Estimates for ideal, clean interfaces

At the ML-predicted r²SCAN+rVV10 level, Ca2Si(011) on K2S3(100) shows a work of separation W_sep of 1.76 J m-2.

At the ML-predicted r²SCAN+rVV10 level, Fm-3m Al(111) on Pm-3m BaMoO3(100) shows a work of separation W_sep of 1.85 J m-2.

At the ML-predicted r²SCAN+rVV10 level, LiTl(110) on Ba2HfS4(001) (remark: this method failed a lab check: work of separation) shows a work of separation W_sep of 0.85 J m-2.

According to ML-predicted r²SCAN+rVV10, WC(10-10) on CoGe2(110) has a work of separation W_sep of 3.66 J m-2.

According to ML-predicted r²SCAN+rVV10, Ti(0001) on InTaO4(010) (wolframite structure) (remark: this method failed a lab check: a work of adhesion's change between two substrates) has a work of separation W_sep of 3.83 J m-2.

At the ML-predicted r²SCAN+rVV10 level, MnPt(101) on NdCd(111) shows a work of separation W_sep of 2.88 J m-2.

According to ML-predicted r²SCAN+rVV10, SrPd2(100) on ScVO4(101) (remark: this method failed a lab check: work of separation) has a work of separation W_sep of 1.77 J m-2.

According to ML-predicted r²SCAN+rVV10, SnO2(100) on CaO2(001) has a work of separation W_sep of 0.77 J m-2.

At the ML-predicted r²SCAN+rVV10 level, Sn(100) on YCo5(10-10) shows a work of separation W_sep of 3.42 J m-2.

According to ML-predicted r²SCAN+rVV10, W2C(111) on AlGaN2(010) [wurtzite (10-10)] (remark: this method failed a lab check: work of separation) has a work of separation W_sep of 2.96 J m-2.

According to ML-predicted r²SCAN+rVV10, NbGe2(0001) on Li(110) has a work of separation W_sep of 1.91 J m-2.

According to ML-predicted r²SCAN+rVV10, TaC(100) on MgPdF6(01-12) (remark: this method failed a lab check: work of separation) has a work of separation W_sep of 2.27 J m-2.